{"compound": "BaCdPF", "space_group": "P4/nmm", "method": "ML-r²SCAN", "electronic permittivity by r2SCAN": 6.4}